Estimates from a network trained on simulations for known or invented materials.

SrMg$_5$P$_4$ (P$\bar{3}$m1) was studied in ML-DFT (r2SCAN), where its hole eff. mass equals 0.55 m_e.

Cs$_2$CdAuBr$_6$ (I4/mmm) was studied in ML-r2SCAN+U+rVV10, where its hole eff. mass equals 0.61 m_e.

Within ML-DFT (r2SCAN), Fr$_2$PaF$_7$ (C2/c) is found to have a hole eff. mass of 15.1 m_e.

Ge$_{17}$H$_{15}$ClS$_2$ (P2$_1$) was studied in ML-r2SCAN+rVV10, where its hole eff. mass equals 1.30 m_e.

C$_2$H$_8$Ag$_2$N$_8$O$_8$ (C2/c) was studied in ML-r2SCAN+rVV10, where its hole eff. mass equals 5.1 m_e.

C$_{10}$H$_{14}$N$_3$NaO$_5$S (P$\bar{1}$) was studied in ML-r2SCAN+rVV10, where its hole eff. mass equals 11.5 m_e.

Cs2P3HO3N3·2H2O (Imm2) was studied in ML-DFT (r2SCAN), where its hole eff. mass equals 8.3 m_e.

Within ML-DFT (r2SCAN), LiGeSe2 (C2/m) is found to have a hole eff. mass of 0.75 m_e.

Cs$_6$Eu$_3$At$_8$Br$_4$ (P$\bar{4}$3m) was studied in ML-r2SCAN+rVV10, where its hole eff. mass equals 42 m_e.

Within ML-r2SCAN+U, ZnFeV(GeO$_4$)$_2$F$_2$ (P1) is found to have a hole eff. mass of 5.8 m_e.

Within ML-r2SCAN+rVV10, C$_9$H$_4$Cl$_3$IO (P$\bar{1}$) is found to have a hole eff. mass of 5.5 m_e.

Na$_3$Ca$_3$AsP$_2$ (P$\bar{6}$2m) was studied in ML-r2SCAN+rVV10, where its hole eff. mass equals 0.55 m_e.

Within ML-r2SCAN+rVV10, LiSc(IO$_3$)$_4$ (P$\bar{1}$) is found to have a hole eff. mass of 4.2 m_e.

MgAu$_2$F$_8$ (P$\bar{1}$) was studied in ML-r2SCAN+rVV10, where its hole eff. mass equals 5.6 m_e.

Within ML-r2SCAN+U, ZrV$_2$O$_5$ (P$\bar{1}$) is found to have a hole eff. mass of 8.1 m_e.

Within ML-r2SCAN+U, TlCrAs2W2O13 (Pc) is found to have a hole eff. mass of 9.5 m_e.